Predictions of a model fitted to DFT

Within ML-r²SCAN+rVV10 with HSE06 band edges, a film of BaTe(100) (Fm-3m) on HfS$_{2}$(0001) (P-3m1) is found to have a valence offset (film less substrate) of 1.60 eV.

Within ML-r²SCAN with HSE06 band edges, Vac$_{F}$ in RbBa$_{2}$AcF$_{8}$ (I-4m2, no. 119) (remark: further charges may be stable) is found to have a transition level above valence band (+1/0) of 7.02 eV.